Estimates, from a fitted model

# ML-estimated longitudinal velocity [km·s⁻¹]; ML-estimated bulk modulus [GPa]; ML-estimated enthalpy of formation from the elements [eV per atom]
Co0.3Ni0.7Ge2 5.0 128 -0.18
Ta0.26Zr0.74B2 9 247 -1.00
H12Fe3Mo3C7 5.5 62 0.00
InNbS2 4.2 56 -0.98
NaTe2B 2.8 22.0 -0.31
Cu2Ga0.02Ge0.98S3 4.9 74 -0.39
LiNb0.6Ta0.4O3 (R3c) 6.1 126 -2.86
AlV3C2 9 195 -0.56